A neutral Zr vacancy in Li6Zr2O7 (C2/c) (Zr-rich) was studied in ML-r2SCAN meta-GGA, where its formation energy equals 14.7 eV.
A v_{Sr} (q = 0) center in hexagonal SrGeTeO₆ (P-6c2, no. 188) (at the Sr-rich extreme) was studied in ML-r2SCAN meta-GGA, where its formation energy equals 13.0 eV.
Within ML-r2SCAN meta-GGA, a v_{Ba} (q = 0) center in monoclinic Ba₅RhIn (C2/c, no. 15) (at the Ba-rich extreme) is found to have a formation energy of 1.1 eV.
A neutral N vacancy in Mg3AlN3 (P63/mmc) (N-rich) was studied in ML-r2SCAN meta-GGA, where its formation energy equals 3.6 eV.
A neutral N vacancy in Sb8P7N (F-43m) (N-rich) was studied in ML-r2SCAN meta-GGA, where its formation energy equals 0.6 eV.
A v_{La} (q = 0) center in orthorhombic La₃Ni₂Se₇ (Cmcm, no. 63) (at the La-rich extreme) was studied in ML-r²SCAN+U, where its formation energy equals 7.1 eV.
Within ML-r2SCAN meta-GGA, a v_{Ta} (q = 0) center in cubic TaPdNiGa (F-43m, no. 216) (at the Ta-rich extreme) is found to have a formation energy of 0.8 eV.
A neutral O vacancy in RaYMn2O5 (P4/mmm) (O-rich) was studied in ML-r²SCAN+U, where its formation energy equals 4.1 eV.